Predictions of a model fitted to DFT

crystal & space group & theory & bulk modulus B [GPa] \\
\hline
hexagonal Hf$_2$Si & P6$_2$22 & ML-r²SCAN & 147 \\